Machine-learning estimates for possibly hypothetical materials (not simulated directly).

* PdHfO3 (space group R-3), (10-14) surface: ML-r2SCAN+U position of filled surface states above the valence band edge 0.251 eV